{"compound": "Y3NI3", "space_group": "I4132", "method": "ML-r2SCAN+rVV10", "reflectance (450 nm) [%]": 21.2}
{"compound": "Ca3Pt2In", "space_group": "Cmmm", "method": "ML-DFT (r2SCAN)", "reflectance (450 nm) [%]": 45.7}
{"compound": "Sr₂WZr", "space_group": "P4/mmm", "method": "ML-DFT (r2SCAN)", "reflectance (450 nm) [%]": 47.8}
{"compound": "FeGePd₂Y", "space_group": "I4mm", "method": "ML-DFT (r2SCAN)", "reflectance (450 nm) [%]": 48.7}
{"compound": "STe₂Zr₈", "space_group": "C2/m", "method": "ML-DFT (r2SCAN)", "reflectance (450 nm) [%]": 50.7}
{"compound": "Ba3In3Ga8AgAu4", "space_group": "Pmmm", "method": "ML-DFT (r2SCAN)", "reflectance (450 nm) [%]": 60.0}
{"compound": "P₃SiZr₄", "space_group": "P6̄m2", "method": "ML-DFT (r2SCAN)", "reflectance (450 nm) [%]": 45.1}
{"compound": "BaPd2PtIr", "space_group": "I4mm", "method": "ML-DFT (r2SCAN)", "reflectance (450 nm) [%]": 53.5}
{"compound": "MgAu5Al6", "space_group": "Immm", "method": "ML-DFT (r2SCAN)", "reflectance (450 nm) [%]": 71.1}
{"compound": "AgSi₅", "space_group": "Pmmm", "method": "ML-DFT (r2SCAN)", "reflectance (450 nm) [%]": 46.2}
{"compound": "Si₄TaTi₃", "space_group": "Pm", "method": "ML-DFT (r2SCAN)", "reflectance (450 nm) [%]": 44.8}
{"compound": "ScPd6Sn2", "space_group": "C2/m", "method": "ML-DFT (r2SCAN)", "reflectance (450 nm) [%]": 46.6}
{"compound": "CaGa₄IrNi₂", "space_group": "R3̄m", "method": "ML-DFT (r2SCAN)", "reflectance (450 nm) [%]": 41.8}
{"compound": "Co₂Ge₄TiV", "space_group": "P4mm", "method": "ML-DFT (r2SCAN)", "reflectance (450 nm) [%]": 48.8}
{"compound": "Al₂AuCd₂MnTi₂", "space_group": "P4̄m2", "method": "ML-DFT (r2SCAN)", "reflectance (450 nm) [%]": 47.4}
{"compound": "La4CuAl3", "space_group": "Pmm2", "method": "ML-DFT (r2SCAN)", "reflectance (450 nm) [%]": 57.4}
{"compound": "AuBiCuIn", "space_group": "Cmc2₁", "method": "ML-DFT (r2SCAN)", "reflectance (450 nm) [%]": 68.1}
{"compound": "Ca₂Cu₁₈Mg₁₈Pd", "space_group": "Immm", "method": "ML-DFT (r2SCAN)", "reflectance (450 nm) [%]": 69.6}
{"compound": "Zr2MgAg4Al3", "space_group": "P-4m2", "method": "ML-DFT (r2SCAN)", "reflectance (450 nm) [%]": 44.7}
{"compound": "Ir2MoPt9", "space_group": "P4/mmm", "method": "ML-DFT (r2SCAN)", "reflectance (450 nm) [%]": 70.4}
{"compound": "Hf6Co2Ni2PdRh4", "space_group": "R3m", "method": "ML-DFT (r2SCAN)", "reflectance (450 nm) [%]": 46.6}
{"compound": "Co₉Ni₃RuTa₈Ti₂", "space_group": "P4/mmm", "method": "ML-DFT (r2SCAN)", "reflectance (450 nm) [%]": 54.0}
{"compound": "CaCuGe₂", "space_group": "Cmcm", "method": "ML-DFT (r2SCAN)", "reflectance (450 nm) [%]": 44.5}
{"compound": "AuBaCN", "space_group": "P4/mmm", "method": "ML-DFT (r2SCAN)", "reflectance (450 nm) [%]": 20.2}
{"compound": "AsN₂Sc₂", "space_group": "R3̄m", "method": "ML-DFT (r2SCAN)", "reflectance (450 nm) [%]": 31.9}
{"compound": "Al₂₀CeCr₂", "space_group": "Fd3̄m", "method": "ML-DFT (r2SCAN)", "reflectance (450 nm) [%]": 65.6}
{"compound": "CoCr₆Mn", "space_group": "P4/mmm", "method": "ML-DFT (r2SCAN)", "reflectance (450 nm) [%]": 54.9}
{"compound": "BiSbSe₄", "space_group": "C2/m", "method": "ML-r2SCAN+rVV10", "reflectance (450 nm) [%]": 43.9}
{"compound": "GaIr₆Pd₉Y₁₇", "space_group": "P3̄m1", "method": "ML-DFT (r2SCAN)", "reflectance (450 nm) [%]": 37.0}
{"compound": "La₅Ni₁₁Pd₂Rh₃Ta₃", "space_group": "C2", "method": "ML-DFT (r2SCAN)", "reflectance (450 nm) [%]": 54.5}
{"compound": "Co₁₀Ge₃S", "space_group": "C2/m", "method": "ML-DFT (r2SCAN)", "reflectance (450 nm) [%]": 52.0}
{"compound": "Ag₂IrLa₈", "space_group": "C2/m", "method": "ML-DFT (r2SCAN)", "reflectance (450 nm) [%]": 58.0}